Machine-learning estimates, not calculations

We ran surrogate DFT-r2SCAN on Co interstitial migration in GeO2 (space group P4_2/mnm, no. 136) (rutile, q = +2) and found that its migration barrier is 0.48 eV.
When Ru interstitial migration in N2OSi2 (space group Cmc2_1, no. 36) (orthorhombic, q = 0) is calculated with ML-estimated DFT-r2SCAN, the migration barrier is 0.84 eV.
When S interstitial migration in O2Si (space group P3_221, no. 154) (α-quartz, q = +1) is calculated with ML-predicted DFT-HSE06, the migration barrier is 0.82 eV.
We ran ML-predicted DFT-HSE06 on vacancy-assisted diffusion of substitutional Sr on Si sites in CSi (space group F-43m, no. 216) (3C, q = -2) and found that its migration barrier is 4.53 eV.
When Se interstitial migration in O2Zr (space group P4_2/nmc, no. 137) (tetragonal, q = +2) is calculated with surrogate DFT-r2SCAN, the migration barrier is 1.5 eV.
When Mo interstitial migration in AsB (space group F-43m, no. 216) (zinc-blende, q = 0) is calculated with surrogate DFT-r2SCAN, the migration barrier is 2.67 eV.
When vacancy-assisted diffusion of substitutional Se on Ge sites in Ge (space group Fd-3m, no. 227) (diamond-cubic, q = +2) is calculated with ML-DFT-HSE06, the migration barrier is 1.56 eV.
When C migration by the interstitial mechanism in Al2O3 (space group R-3c) (corundum, charge 0) is calculated with ML-estimated DFT-HSE06, the migration barrier is 2.59 eV.
We ran ML-DFT-r2SCAN on P interstitial migration in N4Si3 (space group P6_3/m, no. 176) (β-phase, q = 0) and found that its migration barrier is 0.6 eV.
We ran ML-predicted DFT-r2SCAN on vacancy-assisted diffusion of substitutional N on Ni sites in Ni (space group Fm-3m, no. 225) (fcc) and found that its migration barrier is 1.26 eV.
When Ca interstitial migration in FOY (space group R-3m, no. 166) (rhombohedral, q = +2) is calculated with ML-predicted DFT-r2SCAN, the migration barrier is 1.94 eV.